Machine-learning estimates, not calculations

[ML-r2SCAN+rVV10] P-62m TaN (10-10) deposited on I4_1/amd TbPO4 (110) (remark: this method failed a lab check: work of separation): interfacial work of separation = 2.2 J/m²
[ML-r2SCAN+rVV10] I4/m Hf5Te4 (110) deposited on Pm-3m HoMg (100): interfacial work of separation = 1.7 J/m²
[ML-r2SCAN+rVV10] P6_3/mmc Sm (0001) deposited on P6_3/m Ba4Ta2O9 (0001) (remark: this method failed a lab check: work of separation): interfacial work of separation = 0.7 J/m²
[ML-r2SCAN+rVV10] C2/m TaSb2(001) on Fm-3m LaMg3(111): interfacial work of separation = 2.7 J/m²
[ML-r2SCAN+rVV10] Pm-3m SmRh (111) deposited on F-43m BN (111)B (remark: this method failed a lab check: work of separation): interfacial work of separation = 3.5 J/m²
[ML-r2SCAN+rVV10] R-3c Al2O3 (0001) deposited on Pnma TlAgTe (100): interfacial work of separation = 1.1 J/m²
[ML-r2SCAN+rVV10] P6_3/mmc Dy (0001) deposited on Fm-3m TaC (100): interfacial work of separation = 2.9 J/m²
[ML-r2SCAN+rVV10] Sr (001)–diamond-type C (111) interface (remark: this method failed its lab check): interfacial work of separation = 1.2 J/m²
[ML-r2SCAN+rVV10] P4/nmm InBi (001) deposited on R-3c LaCuO3 (01-12): interfacial work of separation = 1.7 J/m²
[ML-r2SCAN+rVV10] Pm-3m CoGa (110) deposited on Pm-3m BaZrO3 (110) (remark: this method failed a lab check: work of separation): interfacial work of separation = 1.3 J/m²
[ML-r2SCAN+rVV10] Cmcm Zr3AlN (021) deposited on Fm-3m Ca (111): interfacial work of separation = 2 J/m²
[ML-r2SCAN+rVV10] P6/mmm ThIr5 (0001) deposited on Fm-3m Rh (111): interfacial work of separation = 5 J/m²